Output of a DFT surrogate:

(11-20)-oriented hexagonal Au5Si surface [P-62m] | ML-r2SCAN+rVV10 | surface energy: 0.98 J/m²
junction between Al0.6875In0.3125P and Ga0.75Al0.25As grown on In0.3125Ga0.6875P(110) | ML-HSE06 + spin-orbit coupling (remark: this method failed a lab check) | electron barrier from the first layer into the second: 0.29 eV
Sn3V on amorphous SiO2 | ML-r²SCAN (remark: a learned potential made the glass) | unrelaxed work of separation: 0.05 J/m²
orthorhombic elemental phosphorus [Cmce], dilute Si impurity | ML-r2SCAN+rVV10 | heat of solution from its element: 0.72 eV